# Properties predicted by machine learning for materials that may not exist

compound; symmetry; functional; remark; result
interface of Si1−xGex (x = 0.40625) with Si1−xSnx (x = 0.0625), strained to Si0.5625Ge0.4375 (001); -; ML-HSE06 + spin-orbit coupling; this method failed a lab check; VBO (Si0.59375Ge0.40625 relative to Si0.9375Sn0.0625) 0.14 eV
SnZnLaInOx glass (Sn:Zn:La:In = 34:28:21:17); -; ML-r2SCAN meta-GGA; a learned potential made the glass; ε_s 17.0
BiCoTaO5; P-1; ML-r2SCAN+U; without LO-TO splitting; top zone-centre optical mode 850 cm^-1
Cd impurity in Au at T = 600 K; -; ML-r2SCAN meta-GGA; -; free energy of grain boundary segregation -0.23 eV